Q: What does ML-r2SCAN+rVV10 give for the Mg2Fe2S5 bilayer (remark: this method failed a lab check)?
A: The reversible work of separation per unit interface area is 0.310 J m⁻².

Q: What does ML-HSE06 give for TlPt2F12 in P-1?
A: The estimated E_gap is 0.69 eV.

Task: estimate the ML-r2SCAN with HSE06 band edges result for ZrAg on ZnO(0001) (remark: this method failed a lab check).
Answer: Ec − EF at the interface -0.58 eV

Task: estimate the ML-r2SCAN result for the dilute limit of Mn doping in U in P63/mmc, no. 194.
Answer: solution energy E_sol (elemental solute reference) 0.25 eV

Q: What does ML-r2SCAN give for GeP in R3m, no. 160?
A: The estimated E_gap is 0.37 eV.

Task: estimate the ML-r2SCAN+rVV10 result for scheelite-type BaWO4(101) with a Cu(111) overlayer (remark: this method failed a lab check).
Answer: interfacial cleavage energy 0.48 J m⁻²

Task: estimate the ML-r2SCAN with HSE06 band edges result for F-site S in BaMgF4 in Cmc21, no. 36 (remark: further charges may be stable).
Answer: (+/0) defect level above the top of the valence band 3.37 eV

Q: What does ML-r2SCAN give for Sc12Ti2Nb4BC14 in P-1, no. 2?
A: The bulk resistivity at room temperature is 62 uOhm cm.